Estimated by a model fitted to DFT

Task: estimate the estimated r2SCAN+rVV10 result for cubic HoTl(110) with a cubic ZrRh3(100) overlayer.
Answer: separation work 3.93 J m-2

Task: estimate the estimated r2SCAN+rVV10 result for trigonal CaMg2N2(0001) with a post-perovskite CaPtO3(011) overlayer.
Answer: separation work 1.98 J m-2

Q: What does estimated r2SCAN+rVV10 give for cubic CoAl(110) with a marcasite-type CuSe2(101) overlayer?
A: The separation work is 1.95 J m-2.

Q: What does estimated r2SCAN+rVV10 give for rhombohedral RbSmSe2(10-14) with a cubic LaNi2(110) overlayer (remark: this method failed a lab check: work of separation)?
A: The separation work is 1.12 J m-2.

Q: What does estimated r2SCAN+rVV10 give for pyrite-type RuTe2(111) with a 413 MAX phase AlTi4N3(0001) overlayer (remark: this method failed a lab check: work of separation)?
A: The separation work is 3.22 J m-2.

Q: What does estimated r2SCAN+rVV10 give for orthorhombic ScGe(111) with a cubic HfRu(100) overlayer?
A: The separation work is 3.72 J m-2.

Q: What does estimated r2SCAN+rVV10 give for cubic CsAu(110) with a cubic LaPd3(110) overlayer (remark: this method failed a lab check: work of separation)?
A: The separation work is 1.51 J m-2.

Q: What does estimated r2SCAN+rVV10 give for rhombohedral Ti5Al2C3(0001) with a cubic HfW2(110) overlayer?
A: The separation work is 4.53 J m-2.

Q: What does estimated r2SCAN+rVV10 give for hexagonal Hf3Al3C5(0001) with a cubic PtAl(111) overlayer?
A: The separation work is 3.61 J m-2.

Q: What does estimated r2SCAN+rVV10 give for the TiO2-terminated BaTiO3(001)–Ti(0001) interface (remark: this method failed a lab check: a work of adhesion's change between two substrates)?
A: The ideal work of separation (W_sep) is 3.52 J m-2.

Q: What does estimated r2SCAN+rVV10 give for trigonal AgScSe2(10-10) with a tetragonal Sr2TiO4(001) overlayer?
A: The separation work is 0.43 J m-2.

Task: estimate the estimated r2SCAN+rVV10 result for trigonal CaI2(0001) with an orthorhombic Rb2Se3(110) overlayer.
Answer: separation work 0.16 J m-2

Task: estimate the estimated r2SCAN+rVV10 result for NiAs-type RhTe(10-10) with a hexagonal NbN(10-10) overlayer.
Answer: separation work 0.45 J m-2

Task: estimate the estimated r2SCAN+rVV10 result for L12 Ni3Si(100) with an orthorhombic CaTi2O4(001) overlayer.
Answer: separation work 2.54 J m-2

Q: What does estimated r2SCAN+rVV10 give for Heusler Co2FeSi(110) with a tetragonal TiAlN2(001) [rock salt (100)] overlayer?
A: The separation work is 3.34 J m-2.

Q: What does estimated r2SCAN+rVV10 give for orthorhombic LaInO3(001) with a bcc Nb(110) overlayer (remark: this method failed a lab check: work of separation)?
A: The separation work is 3.52 J m-2.

Task: estimate the estimated r2SCAN+rVV10 result for antiperovskite Ti3InN(100) with a hexagonal NbN(10-11) overlayer.
Answer: separation work 3.54 J m-2

Task: estimate the estimated r2SCAN+rVV10 result for cubic Ta3Al2C(110) with a cubic Sr3SnO(110) overlayer.
Answer: separation work 1.74 J m-2

Task: estimate the estimated r2SCAN+rVV10 result for Pm-3m Sc3InN(100) on I4/mcm Hf2Si(001).
Answer: separation work 3.23 J m-2

Q: What does estimated r2SCAN+rVV10 give for P4/mmm NbIr(100) on P63/mmc Dy(10-11)?
A: The separation work is 3.99 J m-2.

Task: estimate the estimated r2SCAN+rVV10 result for F-43m TbNiSb(110) on P21/c LaTaO4(001).
Answer: separation work 1.13 J m-2

Task: estimate the estimated r2SCAN+rVV10 result for hexagonal Ti(0001) with a Chevrel-phase Mo3Te4(10-11) overlayer.
Answer: separation work 2.48 J m-2

Q: What does estimated r2SCAN+rVV10 give for rhombohedral Sr3P2O8(01-12) with a fluorite-type NiSi2(110) overlayer (remark: this method failed a lab check: work of separation)?
A: The separation work is 0.64 J m-2.

Task: estimate the estimated r2SCAN+rVV10 result for cubic Na2S(110) with a hexagonal Hf5Al3N(10-10) overlayer (remark: this method failed a lab check: work of separation).
Answer: separation work 1.03 J m-2